Estimates, from a fitted model

Columns: ML-estimated Debye temperature [K]; ML-estimated bulk modulus [gigapascals]
CaPPd is 303 89
TaZn2 [Fd-3m] is 355 168
Bi1.84Pb0.16Pd intermetallic is 155 71
HfNbTiVY is 217 88
HfEu3Sb5 (hafnium europium antimonide) is 192 50.1
N0.33Ce0.67 is 254 69
Bi0.5Sb1.5Rh3.5S2 is 246 123
NbNi2Pb intermetallic is 173 150
LaMgFe2Ga7 [Pbam] is 328 92
LiCdAs (lithium cadmium arsenide) is 299 52
Sc3Nb intermetallic is 312 68
Li2Pd3N is 270 114
ZrS2Rh3 is 299 169
La0.75Ba0.25Cu0.97Sb2 (lanthanum barium copper antimonide) is 234 64
NaCuVO4 (sodium copper vanadium oxide) [No. 62] is 437 72
CaSnP (calcium tin phosphide) is 276 47.5
Ba0.6Ca0.4Cu2Sb2 is 240 61
TaAuSn intermetallic is 223 136
HfTi5O6 is 569 196
LiNiP (lithium nickel phosphide) is 412 94
MgSi3Al is 455 72
Ta0.8InCo0.2S2 is 210 53
Cs2In2TeS3 is 148 20.6
RbFeAs (rubidium iron arsenide) is 202 28.3